amorphous Zr50Ta50 oxide / ML-r2SCAN with HSE06's shift (remark: a learned potential made the glass; this method failed a lab check) / estimated Tauc band gap 4.79 eV
amorphous Ge50S22Se28 / ML-r2SCAN with HSE06's shift (remark: a learned potential made the glass; this method failed a lab check) / estimated Tauc band gap 0.88 eV
glassy Ge30Na6.6O63.4 / ML-r2SCAN with HSE06's shift (remark: a learned potential made the glass; this method failed a lab check) / estimated Tauc band gap 4.30 eV
amorphous Zr47Nb26Pd19Al8 oxide / ML-r2SCAN with HSE06's shift (remark: a learned potential made the glass; this method failed a lab check) / estimated Tauc band gap 3.95 eV